Estimated by a model fitted to DFT

Formula & System & Theory & Remark & Transition level above valence band (+2/+1) [eV] \\
\hline
ferroelectric orthorhombic hafnium(IV) oxide & P-Cu pair (P_O–Cu_i) & ML-DFT-HSE06 & shallow levels aren't counted & 2.31 \\